Estimates for ideal, clean interfaces

At the surrogate r2SCAN+rVV10 level, the YB2 (10-10)/Bi2O2Se (103) interface (remark: this method failed a lab check: work of separation) shows a work of separation of 2.2 J m-2.

According to surrogate r2SCAN+rVV10, the HoTl (100)/CdF2 (110) interface (remark: this method failed a lab check: work of separation) has a work of separation of 3.7 J m-2.

According to surrogate r2SCAN+rVV10, the TaN (10-10) (P-62m)/Ti3O (0001) interface has a work of separation of 6.4 J m-2.

At the surrogate r2SCAN+rVV10 level, the SnSb2Te4 (0001)/KBrO3 (11-20) interface shows a work of separation of 0.2 J m-2.

According to surrogate r2SCAN+rVV10, IrO2 (101) covered by Ga (010) (remark: this method has passed no lab check, and failed one on pairs that react) has a work of separation of 3.2 J m-2.

At the surrogate r2SCAN+rVV10 level, the Ag (111)/ZrGe (010) interface shows a work of separation of 2.1 J m-2.

According to surrogate r2SCAN+rVV10, the CrN (100)/Al5C3N (0001) interface has a work of separation of 1.9 J m-2.

At the surrogate r2SCAN+rVV10 level, the WSe2 (0001)/Ag2MoO4 (111) interface shows a work of separation of 0.5 J m-2.

At the surrogate r2SCAN+rVV10 level, F-43m Li2AgSb(110) on P42/mnm NiF2(110) shows a work of separation of 1.2 J m-2.

According to surrogate r2SCAN+rVV10, P42/mnm SnO2(100) on P-3m1 Cs2PtC2(11-20) has a work of separation of 0.9 J m-2.

According to surrogate r2SCAN+rVV10, the TaN (10-10) (P-6m2)/CuSe2 (010) interface has a work of separation of 0.4 J m-2.

At the surrogate r2SCAN+rVV10 level, P4/mmm TiAl(110) on Im-3m W(110) shows a work of separation of 4.5 J m-2.